Machine-learning estimates, not calculations

Pt(111) on MoO2(010) (tugarinovite structure) | estimated r2SCAN+rVV10 (remark: this method has passed no lab check, and failed one on pairs that react) | work of separation: 0.91 J/m²
tetragonal FePt(101)/hexagonal MgTe(10-10) stack | estimated r2SCAN+rVV10 (remark: this method failed a lab check: work of separation) | work of separation: 1.22 J/m²
interface between Sn(100) and LiCl(001) | estimated r2SCAN+rVV10 (remark: this method failed a lab check: a work of adhesion's change between two substrates) | work of separation: 0.28 J/m²
orthorhombic KAuO$_{2}$(001)/double perovskite Ca$_{3}$WO$_{6}$(010) stack | estimated r2SCAN+rVV10 | work of separation: 0.33 J/m²
cubic Cs$_{2}$PbCl$_{6}$(100)/pyrochlore Ca$_{2}$Ta$_{2}$O$_{7}$(100) stack | estimated r2SCAN+rVV10 | work of separation: 0.69 J/m²
cubic HfN(100)/half-Heusler YPtSb(100) stack | estimated r2SCAN+rVV10 (remark: this method failed a lab check: work of separation) | work of separation: 1.83 J/m²
cubic Nb$_{3}$Al$_{2}$C(100)/tetragonal ZnP$_{2}$(001) stack | estimated r2SCAN+rVV10 (remark: this method failed a lab check: work of separation) | work of separation: 2.14 J/m²
Pm-3m MgAu(100) on Pm-3m MgPd(110) | estimated r2SCAN+rVV10 | work of separation: 2.22 J/m²
tetragonal CoPt(001)/tetragonal Cr$_{5}$B$_{3}$(001) stack | estimated r2SCAN+rVV10 | work of separation: 6.05 J/m²
rhombohedral RbLuS$_{2}$(10-11)/rhombohedral Cs$_{2}$O(10-14) stack | estimated r2SCAN+rVV10 | work of separation: 0.4 J/m²
fluorite-type RaF$_{2}$(111)/trigonal Ge$_{2}$As$_{2}$Te$_{5}$(0001) stack | estimated r2SCAN+rVV10 | work of separation: 0.76 J/m²
Cmcm YSi(111) on Pm-3m Ti3AlN(110) | estimated r2SCAN+rVV10 | work of separation: 2.8 J/m²
cubic LaS(100)/fcc Pt(100) stack | estimated r2SCAN+rVV10 | work of separation: 3.27 J/m²
hexagonal Pt$_{2}$B(0001)/hexagonal SrCuAs(0001) stack | estimated r2SCAN+rVV10 (remark: this method failed a lab check: work of separation) | work of separation: 1.63 J/m²
Pu2C3-type Y$_{2}$C$_{3}$(100)/orthorhombic CsPbBr$_{3}$(010) stack | estimated r2SCAN+rVV10 (remark: this method failed a lab check: work of separation) | work of separation: 1.35 J/m²
tetragonal MgSiAs$_{2}$(110)/trigonal CaZn$_{2}$As$_{2}$(10-11) stack | estimated r2SCAN+rVV10 | work of separation: 0.47 J/m²